ML-r2SCAN+rVV10 with HSE06 band edges predicts that 1L Sb2Te3/PdTe2 (remark: this method failed a lab check) has an n-type Schottky barrier height of 0.10 eV. ML-r2SCAN+rVV10 with HSE06 band edges gives 1L PdS2/TaN(100) (remark: this method failed a lab check) an n-type Schottky barrier height of 0.97 eV. ML-r2SCAN+rVV10 with HSE06 band edges predicts that 1L phosphorene/Ti2CCl2 (remark: this method failed a lab check) has an n-type Schottky barrier height of 0.81 eV. ML-r2SCAN+rVV10 with HSE06 band edges predicts that 1L PdS2/Cu(110) (remark: this method failed a lab check) has an n-type Schottky barrier height of 0.57 eV. ML-r2SCAN+rVV10 with HSE06 band edges predicts that monolayer SnSe on Ga(010) (remark: this method failed a lab check) has an n-type Schottky barrier height of 0.71 eV. ML-r2SCAN+rVV10 with HSE06 band edges gives 1L PbI2/Y(10-10) (remark: this method failed a lab check) an n-type Schottky barrier height of 1.19 eV. ML-r2SCAN+rVV10 with HSE06 band edges gives 1L arsenene/Mg(10-10) (remark: this method failed a lab check) an n-type Schottky barrier height of 0.50 eV. ML-r2SCAN+rVV10 with HSE06 band edges predicts that 1L ZrS3/Ga(010) (remark: this method failed a lab check) has an n-type Schottky barrier height of 0.12 eV. ML-r2SCAN+rVV10 with HSE06 band edges predicts that 1L SnO/Rh(111) (remark: this method failed a lab check) has an n-type Schottky barrier height of 1.81 eV. ML-r2SCAN+rVV10 with HSE06 band edges predicts that monolayer PbI2 on Sb(0001) (remark: this method failed a lab check) has an n-type Schottky barrier height of 0.06 eV. ML-r2SCAN+rVV10 with HSE06 band edges gives monolayer Bi2Te3 on Sn(100) (remark: this method failed a lab check) an n-type Schottky barrier height of -0.65 eV. ML-r2SCAN+rVV10 with HSE06 band edges predicts that 1L phosphorene/TaS2 (remark: this method failed a lab check) has an n-type Schottky barrier height of 1.36 eV. ML-r2SCAN+rVV10 with HSE06 band edges gives 1L GaSe/ZrTe2 (remark: this method failed a lab check) an n-type Schottky barrier height of 1.62 eV. ML-r2SCAN+rVV10 with HSE06 band edges predicts that 1L TiS3/Cu3Au(111) (remark: this method failed a lab check) has an n-type Schottky barrier height of 0.19 eV. ML-r2SCAN+rVV10 with HSE06 band edges gives 1L ZrSe2/NbS2 (remark: this method failed a lab check) an n-type Schottky barrier height of 1.05 eV. ML-r2SCAN+rVV10 with HSE06 band edges gives 1L SnSe2/RhTe2 (remark: this method failed a lab check) an n-type Schottky barrier height of 0.17 eV.